Surrogate-model predictions (not first-principles results)

| Crystal | Space group | System | Functional | Remark | (0/-1) level relative to the valence band maximum [eV] |
|---|---|---|---|---|---|
| SrB₂S₄ | Cccm, #66 | interstitial boron | ML-r2SCAN+rVV10 with HSE06 band edges | further charges may be stable | 2.7 |
| zinc germanium diarsenide | I4̄2d, #122 | lanthanum-on-arsenic substitution | ML-DFT-HSE06 | further charges may be stable | 0.7 |
| Ag2CoGeTe3Se | Cm | Ag vacancy | ML-r2SCAN+rVV10 with HSE06 band edges | further charges may be stable | 0.0 |
| SrZrSiO5 | C2/c | Sb on Si's site | ML-DD-RSH-CAM | further charges may be stable | 5.4 |
| NaAgAs₂Se₄ | Pc, #7 | nitrogen-on-selenium substitution | ML-DFT-HSE06 | further charges may be stable | 0.2 |
| Cu2CdGeTe2Se2 | C2 | N on Te's site | ML-DFT-HSE06 | further charges may be stable | 0.0 |
| CdInSbTe | Pca2₁, #29 | manganese-on-indium substitution | ML-DD-RSH-CAM | further charges may be stable | 0.1 |
| strontium hafnium oxide | Pm3̄m, #221 | interstitial hafnium | ML-DD-RSH-CAM | further charges may be stable | 5.9 |